Estimates for ideal, clean interfaces

Crystal  Functional  Remark  Interfacial work of separation [J m⁻²]
Fm-3m Fe3Al(100) on I4/mmm Ca4P2O(001)  ML-predicted r2SCAN+rVV10  this method failed a lab check: work of separation  1.6
Fm-3m TaN(100) on I-42m Cu2CdGeTe4(001)  ML-predicted r2SCAN+rVV10  this method failed a lab check: work of separation  1.1
Al3Sc(111) on PbO(001) (litharge structure)  ML-predicted r2SCAN+rVV10  this method failed a lab check: a work of adhesion's change between two substrates  0.5
Cd (0001)/HfC (110) (rock salt type) interface  ML-predicted r2SCAN+rVV10  this method has passed no lab check, and failed one on pairs that react  2.5
P63/mmc Ta3AlC2(0001) on Fm-3m BaTe(100)  ML-predicted r2SCAN+rVV10  this method failed a lab check: work of separation  1.3
orthorhombic Cr<sub>3</sub>C<sub>2</sub> (101) on hexagonal AuSn (10-10)  ML-predicted r2SCAN+rVV10  -  2.2
cubic Co<sub>2</sub>FeAl (100) on tetragonal BaNb<sub>4</sub>O<sub>6</sub> (100)  ML-predicted r2SCAN+rVV10  -  4.7
I4/mcm Zr2Ni(110) on P63/mmc Ta2GaC(0001)  ML-predicted r2SCAN+rVV10  -  4.5